Throughout this document, values are a machine-learned model's estimates of what the named functional would produce, not calculations or measurements. Some random noise has been added.

The estimated r2SCAN data give the relaxed film-substrate work of separation for the Pd(001)/CdF2(111) (fluorite structure) junction incorporating 4.8e14 atoms/cm² of C (remark: not checked against measurements) as 0.2 J/m².
Estimated r2SCAN puts the segregation energy (final minus initial energy as the dopant leaves the semiconductor interior for the best interface site) for Cr at an interstitial site at the junction of YGe and Si(111) (remark: an idealized interface) at about -1.44 eV.
Estimated r2SCAN+rVV10 puts the work of separation for an overlayer of Tl(0001) on SnO2-ended BaSnO3(001) (cubic perovskite structure) with C at 2.5 atoms per nm² at the buried interface (remark: this method failed a lab check: a work of adhesion's change between two substrates) at about 0.6 J/m2.
If estimated HSE06 is used for a pair of adjacent defects in ZnSe comprising As on the Se sublattice and the Ag-on-Zn substitution (remark: all defects neutral), the resulting defect-defect binding energy is about 0.6 eV.
In estimated HSE06, the binding energy of the added interstitial associated with the vacancy-centred Sn3V cluster in Si (Fd-3m) after capturing interstitial Ru (remark: all defects neutral) is 2.0 eV.
In the estimated HSE06 description of the defect formed when the Zn vacancy captures one Mn atom in an interstitial position in wurtzite ZnO, the neutral-pair binding energy (positive when the pair is more stable than its separate neutral parts) is 7.3 eV.
The estimated r2SCAN+rVV10 data give the work of separation (relaxed separated slabs minus the joined interface, per unit area, with the impurity on its preferred side) for an overlayer of Ba(110) on N-ended Ti3AlN(001) (antiperovskite structure) with an amount of H equivalent to 1.12 ML at the buried interface (remark: this method has passed no lab check, and failed one on pairs that react) as 1.45 J/m2.
For one Pd atom in an interstitial position sitting between the EuSi2 (ThSi2 type) film and the SiGe(001) surface (remark: an idealized interface), the interface segregation energy (referenced to the dopant inside the semiconductor, negative if the best interface site attracts it) expected from estimated r2SCAN is -1.81 eV.
The entry for Ta occupying one Si site directly beside one Fe atom in an interstitial position in SiGe, ordered as zinc blende (the real alloy is random) records the estimated HSE06 defect binding energy (pair and separate parts all uncharged, positive means bound) as 2.0 eV.
In this work, the interfacial segregation energy (energy at the preferred interface site, taking the semiconductor interior as zero) for an interface between Hf3Ge2 and Ge(110) containing an extra Mo atom between lattice sites (remark: an idealized interface) at the estimated r2SCAN level is -2.92 eV.
The trap binding energy (last interstitial only, all species neutral, positive if trapped) for the Hf_i defect attached to the dopant-decorated vacancy InV in germanium, according to estimated HSE06, is 2.8 eV.
We consider Pd substituting for W paired with the H-on-S substitution at nearest-neighbour distance in bulk 2H-WS2 (remark: all defects neutral), for which the estimated HSE06 pair binding energy is about 1.94 eV.
Here the vacancy-dopant cluster binding energy (amount by which the neutral cluster lies below all its isolated neutral parts) for a single C3MgV defect in Ge (Fd-3m) is given by estimated HSE06 as 2.9 eV.
Property: segregation energy per dopant atom; system: the Ag_i defect where WSi2 meets Ge(001) (remark: an idealized interface); estimated r2SCAN value: about -1.8 eV.
In estimated r2SCAN, the relaxed work of separation (cost per unit area of detaching the film, with the impurity on the more favourable face) associated with rock salt-type TiC(110) covered first with F at 7.6 atoms per nm² and then with Re(0001) (remark: not checked against measurements) is 1.3 J/m2.
The estimated r2SCAN+rVV10 value of the relaxed work of adhesion for the CuAu(101)/Si-ended X1 oxyorthosilicate-type La2SiO5(010) stack with 4.8e14 atoms/cm² of Cl between the layers (remark: this method failed a lab check: a work of adhesion's change between two substrates) is about 0.50 J/m2.
